film of tetragonal TeO2 (110) on monoclinic Y2MoO6 (010), fit 2; ML-r2SCAN+rVV10 with HSE06 band edges; valence band lineup (TeO2 measured from Y2MoO6) 0.59 eV
F-43m CdTe(111)B on P-3m1 La2O3(0001); ML-r2SCAN+rVV10 with HSE06 band edges; valence band lineup (CdTe measured from La2O3) 1.37 eV
R-3m CuCrO2(1-102) on I-42d CuGaSe2(110); ML-r2SCAN+rVV10 with HSE06 band edges; valence band lineup (CuCrO2 measured from CuGaSe2) -0.71 eV
film of rhombohedral GeTe (11-20) on YS3 (001) [P2_1/m], fit 2; ML-r2SCAN+rVV10 with HSE06 band edges; valence band lineup (GeTe measured from YS3) 1.81 eV